Provenance: each value below was estimated by a machine-learned model emulating the named method, and none was calculated or measured. Some random noise has been added.

The estimated r2SCAN solute segregation energy (energy with the dopant at its preferred interface site less that with it in the semiconductor) for the Pd_i defect at the buried interface of amorphous Sn0.6Zn0.4O1.6-covered Si(001) (remark: an idealized interface; a learned potential made the glass) is -0.2 eV.
At the estimated r2SCAN level, the segregation energy per atom (most stable interface position minus a position inside the semiconductor) for Ag at an interstitial site at the interface that Si(001) forms with YPb2 (remark: an idealized interface) is -2.2 eV.
This section concerns the TaB (relaxed from COD 2310099)/Si(110) heterointerface hosting S occupying one Si site (remark: an idealized interface), whose interfacial dopant segregation energy in estimated r2SCAN is -2.2 eV.
Estimated r2SCAN | P occupying one Si site at the interface that Si(111) forms with Li (remark: an idealized interface) | segregation energy (negative when the best interface site is more stable than a site inside the semiconductor) | about -1.1 eV
In estimated r2SCAN, the segregation energy associated with the amorphous Sc0.9Al0.1O1.5/Si(001) interface with Zn on the Si sublattice (remark: an idealized interface; a learned potential made the glass) is about 0.45 eV.
The estimated r2SCAN result for the segregation energy (energy change on moving the dopant from inside the semiconductor to its most stable interface site) of the Al_Si substitutional defect in the interfacial region of Y3Si5/SiGe(001) (remark: an idealized interface) is -0.9 eV.
Estimated r2SCAN predicts the interface segregation energy (lowest-energy interface site minus semiconductor bulk site) for N substituting for Si at an interface site in the SrSi/Si(110) stack (remark: an idealized interface) to be -2.00 eV.
Note that the estimated r2SCAN segregation energy (best interface site versus semiconductor bulk, negative values favour pile-up) for interstitial Cu at the plane of contact between Zr3Si2 (U3Si2 type) and Ge(110) (remark: an idealized interface) is -1.4 eV.
Turning to a single Sc interstitial at the interface that Ge(110) forms with TaGe2 (remark: an idealized interface), the estimated r2SCAN segregation energy (negative when the best interface site is more stable than a site inside the semiconductor) amounts to about -3.0 eV.
